Estimated by a model fitted to DFT

rocksalt magnesium oxide, Li$_{\mathrm{Mg}}$-Cr$_{\mathrm{i}}$ by ML-estimated HSE06 hybrid DFT -> binding energy (positive if they attract) (Fermi level at mid-gap) 1.28 eV
diamond cubic silicon (Fd$\bar{3}$m), S$_{\mathrm{Si}}$-Mn$_{\mathrm{i}}$ by estimated HSE06 hybrid DFT (remark: shallow levels aren't counted) -> transition level below conduction band (+2/+1) 1.02 eV
wurtzite gallium nitride (P6$_{3}$mc), Be$_{\mathrm{i}}$-N$_{\mathrm{i}}$ by surrogate HSE06 hybrid DFT -> binding energy (positive if they attract) (Be_i(+2) + N_i(+1) → Be_i–N_i(+3)) -0.85 eV
monoclinic InGaZnO$_{4}$ (IGZO) (P2/m), Na$_{\mathrm{Zn}}$-Co$_{\mathrm{i}}$, an ordered alloy by estimated HSE06 hybrid DFT -> binding energy (positive if they attract) (between neutral defects) 3.18 eV
bixbyite indium oxide, O$_{\mathrm{In}}$-Y$_{\mathrm{In}}$ by ML-HSE06 hybrid DFT -> binding energy (positive if they attract) (O_In(-1) + Y_In(0) → O_In–Y_In(-1)) 0.68 eV
m-zirconia, In$_{\mathrm{Zr}}$-Li$_{\mathrm{i}}$ by surrogate HSE06 hybrid DFT (remark: shallow levels aren't counted) -> transition level above valence band (+1/0) 0.38 eV
monoclinic HfO2 (P21/c), W on Hf's site next to interstitial vanadium (V, which isn't a vacancy) by ML-estimated HSE06 hybrid DFT -> binding energy (positive if they attract) (W_Hf(-1) + vanadium_i(-2) → W_Hf–vanadium_i(-3)) 1.2 eV
ZB indium phosphide, As$_{\mathrm{In}}$-Sn$_{\mathrm{In}}$ by ML-predicted HSE06 hybrid DFT (remark: shallow levels aren't counted) -> transition level above valence band (+2/+1) 0.54 eV
monoclinic ordered Hf$_{0.5}$Zr$_{0.5}$O$_{2}$ (Pc), Si$_{\mathrm{Hf}}$-Fe$_{\mathrm{i}}$, an ordered alloy by estimated HSE06 hybrid DFT (remark: shallow levels aren't counted) -> transition level above valence band (+4/+3) 0.97 eV
cubic ordered Si$_{0.5}$Ge$_{0.5}$ (F$\bar{4}$3m), C$_{\mathrm{i}}$ migration, ordered zinc-blende, q = +2 by ML-predicted r2SCAN meta-GGA -> migration barrier 0.83 eV
Al2O3 (C2/m), Fe migration by the interstitial mechanism, θ-phase, charge 0 by ML-predicted r2SCAN meta-GGA -> migration barrier 0.17 eV
diamond-cubic germanium, Li$_{\mathrm{i}}$-Li$_{\mathrm{i}}$ by ML-estimated HSE06 hybrid DFT -> binding energy (positive if they attract) (Fermi level at the valence band's top) -0.24 eV
cubic scandium oxide (Ia$\bar{3}$), F$_{\mathrm{O}}$-Ga$_{\mathrm{Sc}}$ by estimated HSE06 hybrid DFT -> binding energy (positive if they attract) (Fermi level at mid-gap) 0.23 eV
cubic Cu$_{2}$O (cuprous oxide) (Pn$\bar{3}$m), Ga$_{\mathrm{i}}$ migration, cuprite, q = +1 by surrogate r2SCAN meta-GGA -> migration barrier 0.55 eV
zinc-blende ZnS (F-43m), vacancy of Zn next to interstitial F by ML-HSE06 hybrid DFT (remark: shallow levels aren't counted) -> transition level above valence band (0/-1) 0.77 eV
w-aluminum nitride, As$_{\mathrm{N}}$-S$_{\mathrm{N}}$ by ML-HSE06 hybrid DFT -> binding energy (positive if they attract) (As_N(0) + S_N(+1) → As_N–S_N(+1)) -0.03 eV